## Pd4MnRu3 [I4/mmm]
ML-r²SCAN results
ħω_p: 3.9 eV

## La6Cu2In7 [C2/m]
ML-r²SCAN results
ħω_p: 2.2 eV

## AcTa8AlPtW [P213]
ML-r²SCAN results
ħω_p: 2.5 eV

## La3Ag6In5 [Immm]
ML-r²SCAN results
ħω_p: 3.2 eV

## Y3Ta2NbC6 [Pnma]
ML-r²SCAN results
ħω_p: 2.5 eV

## La2Pd4GaSn3 [P-4m2]
ML-r²SCAN results
ħω_p: 4.3 eV

## Sc3CuIn2 [P4/mmm]
ML-r²SCAN results
ħω_p: 3.5 eV

## SrGa2Al2 [P4/nmm]
ML-r²SCAN results
ħω_p: 4.5 eV

## Rh2ZrGa [Fm-3m]
ML-r²SCAN results
ħω_p: 4.2 eV

## Pd8Zn2In [I-4m2]
ML-r²SCAN results
ħω_p: 4.2 eV

## Zn2In5 [C2/c]
ML-r²SCAN results
ħω_p: 7.3 eV

## Zr12Zn3In [P4/mmm]
ML-r²SCAN results
ħω_p: 3.1 eV

## Sc2Cr6As3P3 [P63mc]
ML-r2SCAN+rVV10 results
ħω_p: 1.3 eV

## AlCu5AgTe6Pt2 [Cmmm]
ML-r²SCAN results
ħω_p: 2.8 eV

## Fe2Au5 [P-3m1]
ML-r²SCAN results
ħω_p: 5.4 eV

## Y3Mg3Au2Zn [P-62m]
ML-r²SCAN results
ħω_p: 3.8 eV

## La3SnN [Pm-3m]
ML-r2SCAN+rVV10 results
ħω_p: 4.1 eV

## Ba3SrMg3 [Cmmm]
ML-r²SCAN results
ħω_p: 2.3 eV

## SrNiCuAl5 [Imm2]
ML-r²SCAN results
ħω_p: 5.1 eV

## MgBe9Bi6P14 [Pm]
ML-r2SCAN+rVV10 results
ħω_p: 2.1 eV

## LaScSiS [Cmcm]
ML-r²SCAN results
ħω_p: 2.7 eV

## SrMn3Cr4O12 [Im-3]
ML-r2SCAN+U results
ħω_p: 1.2 eV

## RbAg4Cd8 [I4/mmm]
ML-r²SCAN results
ħω_p: 5.3 eV

## SrPtZn2 [Cmcm]
ML-r²SCAN results
ħω_p: 4.5 eV

## Zr8In2Ag5PdAu [I4/mmm]
ML-r²SCAN results
ħω_p: 3.4 eV

## La3PdAu3 [Imm2]
ML-r²SCAN results
ħω_p: 3.3 eV

## CaAg2Sn3 [Immm]
ML-r²SCAN results
ħω_p: 4.5 eV

## MgInCo14Ni12 [P2]
ML-r²SCAN results
ħω_p: 4.8 eV

## V4Re7Si6 [Im-3m]
ML-r²SCAN results
ħω_p: 2.3 eV

## Fe3Y4Rh [C2/m]
ML-r²SCAN results
ħω_p: 2.1 eV

## MnGeTe3 [C2/m]
ML-r²SCAN results
plasma energy ħω_p (r2SCAN): 1.9 eV

## Y6Pt2Si [P-62m]
ML-r²SCAN results
ħω_p: 2.1 eV